NbPd2Pt (Cmcm)
functional: ML-r2SCAN meta-GGA
compression modulus: 234 GPa

AgB₃As₂Te₂ (P-4m2)
functional: ML-r²SCAN and r²SCAN+rVV10
ε_s: 11.5

Zn₂InPaS₆ (zinc indium protactinium sulfide) (P2₁/c)
functional: ML-HSE06 hybrid DFT
estimated bandgap energy: 2.50 eV

CoSbO₄ (I4₁md)
functional: ML-G0W0 with spin-orbit coupling
estimated bandgap energy: 2.17 eV

Sr₄PuThPd₂O₁₂ (P2₁/c)
functional: ML-HSEsol
estimated bandgap energy: 2.28 eV

a-Zr₂₄Y₁₃.₅O₅₀.₆N₁₁.₉
functional: ML-r2SCAN meta-GGA
remark: a learned potential made the glass
DC dielectric constant: 23.7

a-Si₃₁.₁B₇.₈O₃₅.₄N₂₅.₇
functional: ML-r²SCAN+rVV10
remark: a learned potential made the glass
volumetric mass density: 2.49 g/cc

ZnGeSe₂ (R-3m), (10-17) facet
functional: ML-r2SCAN meta-GGA
ionization potential (IP): 4.85 eV

1L α-In₂Se₃ (tetrahedral In down)/ZrTe₂
functional: ML-r²SCAN+rVV10 with HSE06 band edges
remark: this method failed a lab check
n-type Schottky barrier: 1.02 eV

a-Ti₂₁.₄B₅.₆Bi₄.₉Sn₃.₂O₆₄.₉
functional: ML-r²SCAN+rVV10
remark: a learned potential made the glass
volumetric mass density: 4.83 g/cc

K2Cr10SiAg2S20 (Cm), (11-2) surface, from the bulk band edges
functional: ML-HSE06 hybrid DFT
ionization potential (IP): 5.85 eV

a-In₂₆Si₁₁.₇O₆₂.₃
functional: ML-r²SCAN+rVV10
remark: a learned potential made the glass
energy of formation ΔE_f: -2.18 eV atom⁻¹

amorphous NiHfCo alloy (atomic ratio Ni:Hf:Co = 77:14:9)
functional: ML-r2SCAN meta-GGA
remark: a learned potential made the glass
volumetric mass density: 10.51 g/cc

Ba2Sr5Mo3O14 (Cm), at 300 K
functional: ML-r²SCAN+U
κ_lat without phonon-isotope scattering: 1.89 W/(m·K)

AcLa2Zr12Ir12N6 (P-3m1)
functional: ML-r2SCAN meta-GGA
estimated bandgap energy: 0.00 eV

BaLi3Lu3Te4S3 (Pna21)
functional: ML-rev-vdW-DF2
ΔE_f: -1.61 eV atom⁻¹

Pt2GaHg2 (Cmmm)
functional: ML-DFT-LDA
shear elastic modulus: 33.3 GPa

CuCd₂InS₄ (copper cadmium indium sulfide) (I-42m), neutral copper vacancy, Cu-rich chemical potentials
functional: ML-r2SCAN meta-GGA
E_f: 0.90 eV

SiGe (Ge fraction 0.28125)/SiGe (Ge fraction 0.53125) interface on a (001) Si₀.₀₆₂₅Ge₀.₉₃₇₅ substrate
functional: ML-HSE06+SOC
remark: this method failed a lab check
VBO (Si₀.₇₁₈₇₅Ge₀.₂₈₁₂₅ relative to Si₀.₄₆₈₇₅Ge₀.₅₃₁₂₅): -0.12 eV

NiMoO₄ (nickel molybdenum oxide) (R-3), at 300 kelvin
functional: ML-r²SCAN+U
κ_lat without phonon-isotope scattering: 5.1 W/(m·K)

C₇H₁₂ClNO₆ (P-1)
functional: ML-r2SCAN meta-GGA
ion-clamped dielectric constant (r²SCAN): 2.63

Tl₃Co₂ThS₆ (thallium cobalt thorium sulfide) (C2/m)
functional: ML-r2SCAN meta-GGA
effective hole mass: 1.26 m_0

intermetallic ZnGa₅Ag₆Sn₆ (I4/mmm)
functional: ML-r2SCAN meta-GGA
bare plasma frequency ω_pl: 6.56 eV

In₂RuO₅ (indium ruthenium oxide) (C2/m)
functional: ML-r2SCAN meta-GGA
effective hole mass: 3.6 m_0

intermetallic TbRh₅Al₂ (I4/mmm), (001) facet
functional: ML-r2SCAN meta-GGA
surface formation energy: 2.10 J/m²

a-FeSiP (atomic ratio Fe:Si:P = 34:38:28)
functional: ML-r2SCAN meta-GGA
remark: a learned potential made the glass
volumetric mass density: 5.16 g/cc

Ca₇Ni₁₂MnO₃₂ (calcium nickel manganese oxide) (Cm), at 300 kelvin
functional: ML-r²SCAN+U
κ_lat without phonon-isotope scattering: 15.9 W/(m·K)

amorphous Si68Ta18Al14 oxide
functional: ML-r2SCAN meta-GGA
remark: a learned potential made the glass
per-atom formation energy: -2.93 eV atom⁻¹

Ba₂CrNbSe₆ (barium chromium niobium selenide) (C2/m), V_Ba migration, ion charge: 2, path: the easiest
functional: ML-HSE06 on a learned potential's paths
migration energy ΔE_m: 1.38 eV

intermetallic Pd₅AgNi₄ (P4/mmm)
functional: ML-r2SCAN meta-GGA
bare plasma frequency ω_pl: 6.00 eV

intermetallic CeOs₂ (P6₃/mmc)
functional: ML-PBEsol+SOC
electron-phonon resistivity at 300 K: 124 μΩ·cm

intermetallic Mg₈InSn₄ (Pm-3m)
functional: ML-r2SCAN meta-GGA
electron-phonon resistivity at 300 K: 30.9 μΩ·cm